Surrogate-model predictions for known or invented materials (not calculations):

Cu2Al7 (space group P-3m1), (0001) surface / ML-DFT-r2SCAN / E_vac − E_F: 4.23 eV